Machine-learned estimates follow: all values approximate what the named method would give, and none is a calculation or measurement. Some random noise has been added.

When Si (Fd-3m) containing the Ag_Si substitutional defect and an extra Mo atom between lattice sites as nearest neighbours is treated with surrogate HSE06, the binding energy (cost of moving the two defects far apart, all species neutral) is about 2.0 eV.
We report the surrogate HSE06 complex binding energy (sum of the two neutral formation energies minus that of the neutral pair) for an extra Mo atom between lattice sites and one Sr atom in place of a host Ge atom side by side in germanium as about 2.1 eV.
For the trap binding energy (last interstitial only, all species neutral, positive if trapped) of interstitial vanadium added to a cluster of two Be substituted next to a vacancy in silicon, surrogate HSE06 yields 2.42 eV.
The total association energy (energy released when the vacancy and all dopants come together, all species neutral) obtained with surrogate HSE06 for a single Al4V defect in Ge is 1.9 eV.
Property: incremental interstitial binding energy; system: the defect in Si (Fd-3m) made by adding one Cu atom in an interstitial position to a vacancy whose nearest neighbours include three C (remark: all defects neutral); surrogate HSE06 value: 3.2 eV.
Next is the first-neighbour pair formed by the Mg_Si substitutional defect and an extra Zn atom between lattice sites in SiGe, ordered as zinc blende (the real alloy is random), where surrogate HSE06 puts the pairing energy (isolated neutral defects minus neutral pair, positive if bound) at 2.0 eV.
Turning to the Hf interstitial as a nearest neighbour of one vanadium atom in an interstitial position in SiGe (F-43m), the surrogate HSE06 pair binding energy (neutral charge states, negative if unbound) amounts to about 1.13 eV.
This section concerns the Re-on-Ge substitution and the La-on-Ge substitution side by side in Ge, whose binding energy (cost of moving the two defects far apart, all species neutral) in surrogate HSE06 is about 1.66 eV.
For the complex formed when a single W interstitial joins a vacancy decorated with three Bi on adjacent substitutional sites in Si, the incremental binding energy (separate cluster and interstitial minus the combined complex, all neutral) at the surrogate HSE06 level of theory is about 1.60 eV.
The entry for Re substituting for Ge and the H-on-Ge substitution side by side in germanium (remark: all defects neutral) records the surrogate HSE06 pairwise binding energy as 1.7 eV.
The table lists the surrogate HSE06 neutral-state binding energy for a complex of the Li-on-Ge substitution and substitutional Cu at nearest-neighbour separation in germanium as about 1.19 eV.
